| Crystal | Space group | Method | Remark | Result |
|---|---|---|---|---|
| MnPd4Al3 | Im-3m | ML-r2SCAN, quasi-harmonic to first order | - | average linear CTE at 300 K (r2SCAN) 12.9 ppm/K |
| Gd on an InP(100) substrate | - | ML-r2SCAN meta-GGA | - | interfacial energy γ -3.53 J m-2 |
| 1L-ZrS3/Cd(10-10) | - | ML-r2SCAN+rVV10 | - | energy per unit area to separate the interface into unrelaxed slabs 0.40 J m-2 |
| non-crystalline C0.52B0.45Si0.03 (density 2.836 g/cm³) | - | ML-r2SCAN+rVV10 | a learned potential made the glass | modulus of elasticity in tension 452 GPa |